Machine-learning estimates for possibly hypothetical materials (not first-principles results)

Calculations on glassy (Ta2O5)0.326(TiO2)0.459(Nb2O5)0.156(SiO2)0.059 with ML-DFT (r2SCAN) (remark: a learned potential made the glass) yield a static dielectric constant of 21. With ML-r2SCAN+rVV10, we obtain for aluminum(111) on a Sn-terminated titanium tin carbide (0001) (211 MAX structure) substrate (remark: this method failed a lab check) a work of separation of 1.7 J/m². Calculations on As2Au5 (C2/c, monoclinic) with ML-DFT (r2SCAN) yield an estimated band gap of 0.0 eV. Calculations on the a-SiO2/a-HfO2 heterostructure with a ternary oxide interlayer of 50 cation% P and 50 cation% Tc with ML-DFT (r2SCAN) (remark: a learned potential made the glass; this method failed a lab check; the HfO2 is largely crystalline) yield a threshold shift of -0.35 V. With ML-DFT (r2SCAN), we obtain for C5H8O4(100) (C2/c, monoclinic) a surface energy of 0.1 J/m2. Calculations on La3Ir2Cu4 (C2/m) with ML-DFT (r2SCAN) yield a plasma frequency of 3.2 eV. With ML-DFT (r2SCAN), we obtain for scandium dissolved at low concentration in Bi (bismuth) (P63/mmc, hexagonal) a heat of solution from its element of -0.4 eV. Calculations on glassy Hf0.77Ga0.23O0.754N0.754 with ML-r2SCAN+rVV10 (remark: a learned potential made the glass) yield a formation energy of -2.4 eV/atom. With ML-r2SCAN+rVV10, we obtain for Cs2Na2P6Rb2Sr5 (C2/c, monoclinic) a hole mass of 2.2 m_e. Calculations on the (101) surface of SrMgZn2As3 (P21/c) with ML-DFT (r2SCAN) yield a surface energy of 0.6 J/m2. With ML-HSE06 with spin–orbit coupling, we obtain for the junction between InGaAs (In fraction 0.5625) and In0.5Ga0.5As0.9375P0.0625 on GaAs(001) (remark: this method failed a lab check) a hole barrier from the first layer into the second of 0.1 eV. With ML-r2SCAN+rVV10, we obtain for glassy (GeO2)0.473(ZnO)0.452(In2O3)0.075 (remark: a learned potential made the glass) a density of 5.2 g/cm³. With ML-DFT (r2SCAN), we obtain for glassy (SnO2)0.528(In2O3)0.145(ZnO)0.214(Ga2O3)0.113 (remark: a learned potential made the glass) a static dielectric constant of 15. Calculations on the pentaniobium trisilicide–4H-SiC(0001) interface with ML-DFT (r2SCAN) yield an interface energy of 2.5 J/m². Calculations on rubidium auride oxide (110) [Pm-3m]/gold(III) oxide (010) [Fdd2] with ML-r2SCAN+rVV10 with HSE06 band edges yield a valence offset (film less substrate) of 0.6 eV. With ML-r2SCAN and PBEsol, we obtain for ScBi2O4Br (P4/mmm) an electronic permittivity of 6.2. Calculations on molybdenum(110) on a zinc fluoride (100) (rutile structure) substrate with ML-r2SCAN+rVV10 (remark: this method failed a lab check) yield a work of separation of 1.6 J/m². With ML-r2SCAN+rVV10, we obtain for a magnesium indium sulfide (100) [Fd-3m]/copper aluminum diselenide (110) [I-42d] stack, coincidence cell 3 (remark: this method failed a lab check) a work of separation of 0.8 J/m². Calculations on Al3Ir3Nb6Ni5O30 (P21, monoclinic) with ML-r2SCAN+U and HSE06 yield a static dielectric constant of 19. With ML-r2SCAN+rVV10 with HSE06 band edges, we obtain for NaScO2(10-11) [R-3m]/barium titanate (100) [P4mm], coincidence cell 2 a valence offset (film less substrate) of -0.2 eV. Calculations on AlAsBe7Te7 (Pmm2, orthorhombic) with ML-hybrid DFT (HSE06) yield an electronic permittivity of 6.9. Calculations on migration of the O vacancy in Fr6O6S2Se4U3 (C2/m, monoclinic) (ion charge: -2, path: the easiest) with ML-r2SCAN on a learned potential's paths yield a migration barrier of 0.9 eV. Calculations on the Ni3Re/a-SiO2 interface with ML-DFT (r2SCAN) (remark: a learned potential made the glass) yield a unrelaxed work of separation of 0.7 J/m². With ML-DFT (PBEsol), we obtain for LiMnSe4U (Imma, orthorhombic) an estimated band gap of 0.0 eV. With ML-r2SCAN+rVV10, we obtain for a platinum(110) [Fm-3m]/NaRhO2(10-14) [R-3m] stack (remark: this method failed a lab check) a work of separation of 2.2 J/m². With ML-DFT (r2SCAN), we obtain for Cu2GeO6Ti (Pm-3m, cubic) a mean linear thermal expansion at 300 K of 8 ppm/K. Calculations on LaRu2 (Cmcm, orthorhombic) with ML-DFT (PBEsol) yield an estimated band gap of 0.0 eV. With ML-DFT (r2SCAN), we obtain for MoPdZr2 (Fm-3m, cubic) an estimated band gap of 0.0 eV. Calculations on rhodium(111) on a palladium silicide (0001) (Fe2P structure) substrate with ML-r2SCAN+rVV10 (remark: this method failed a lab check) yield a work of separation of 3.7 J/m². With ML-r2SCAN with HSE06 band edges, we obtain for a Gd-on-Bi substitution in lisiguangite (BiCuPtS3) (optimal growth conditions for forming the defect) (remark: further charges may be stable) a formation energy with Fermi level in mid gap of 0.5 eV. With ML-DFT (r2SCAN), we obtain for a neutral missing La atom in Hf4LaMg2 (I4/mmm, tetragonal) (La-rich regime) a formation energy of 2.6 eV. With ML-hybrid DFT (HSE06), we obtain for ordered CaSe0.75S0.25 (R3m, rhombohedral) an estimated band gap of 3.9 eV.